Ir$_{3}$Os/SiO$_{2}$ interface by ML-r2SCAN (remark: a learned potential made the glass; this method failed a lab check) -> effective work function (EWF) 4.80 eV
Cu$_{3}$Nb/SiO$_{2}$ interface by ML-r2SCAN (remark: a learned potential made the glass; this method failed a lab check) -> effective work function (EWF) 4.03 eV
Ba3Ta on amorphous HfO2 by ML-r2SCAN (remark: a learned potential made the glass; this method failed a lab check) -> effective work function (EWF) 3.25 eV
Pd on amorphous HfO2 with 7 O/nm² between them by ML-r2SCAN (remark: a learned potential made the glass; this method failed a lab check) -> effective work function (EWF) 6.24 eV
Sr$_{3}$Pt/SiO$_{2}$ interface by ML-r2SCAN (remark: a learned potential made the glass; this method failed a lab check) -> effective work function (EWF) 2.85 eV
Co$_{3}$Rh/Al$_{2}$O$_{3}$ interface, interfacial oxygen 7 nm⁻² by ML-r2SCAN (remark: a learned potential made the glass; this method failed a lab check) -> effective work function (EWF) 5.90 eV
crystalline Mo3HfN4 on amorphous HfSiO4 by ML-r2SCAN (remark: a learned potential made the glass; this method failed a lab check) -> effective work function (EWF) 3.96 eV
Re$_{3}$Mo/SiO$_{2}$ interface by ML-r2SCAN (remark: a learned potential made the glass; this method failed a lab check) -> effective work function (EWF) 4.11 eV